Predictions of a model fitted to DFT (not first-principles results)

ML-DFT-r2SCAN run on Sr4Fe2O7 [P21/c], neutral O vacancy, O-rich finished: formation energy = 4.40 eV
ML-DFT-r2SCAN run on ThV11O18 [#1], neutral O vacancy, O-rich conditions finished: formation energy = 5.51 eV
ML-DFT-r2SCAN run on LaZr9Zn15Fe2 [#225], neutral La vacancy, La-rich conditions finished: formation energy = 2.34 eV
ML-DFT-r2SCAN run on SrSnO3 [#62], neutral O vacancy, O-rich conditions finished: formation energy = 4.70 eV
ML-DFT-r2SCAN run on ErAu [#51], neutral Er vacancy, Er-rich conditions finished: formation energy = 2.30 eV
ML-DFT-r2SCAN run on α-Ti3SiC2, neutral Si vacancy, Si-rich conditions finished: formation energy = 1.92 eV
ML-DFT-r2SCAN run on NiSbAs [#198], neutral Ni vacancy, Ni-rich conditions finished: formation energy = 2.00 eV
ML-DFT-r2SCAN run on Mn6Cu2P8C [#1], neutral P vacancy, P-rich conditions finished: formation energy = 1.29 eV
ML-DFT-r2SCAN run on Sr2HfO4 [#55], neutral O vacancy, O-rich conditions finished: formation energy = 6.88 eV
ML-DFT-r2SCAN run on Si2O3 [Ibam], neutral Si vacancy, Si-rich finished: formation energy = 6.16 eV
ML-r2SCAN+rVV10 run on Al2PtSe4 [P21/m], neutral Al vacancy, Al-rich finished: formation energy = 3.78 eV
ML-DFT-HSE06 run on AsSbO5 [#5], neutral O vacancy, O-rich conditions finished: formation energy = 2.00 eV
ML-r2SCAN+rVV10 run on MgSc2O4 [Fd-3m], neutral Sc vacancy, Sc-rich finished: formation energy = 14.29 eV
ML-DFT-r2SCAN run on NaCl-type RaO, neutral O vacancy, O-rich conditions finished: formation energy = 5.71 eV
ML-DFT-r2SCAN run on Sc2HfZn [#123], neutral Zn vacancy, Zn-rich conditions finished: formation energy = 1.96 eV
ML-DFT-r2SCAN run on Cs2Au4Sn [#216], neutral Au vacancy, Au-rich conditions finished: formation energy = 0.40 eV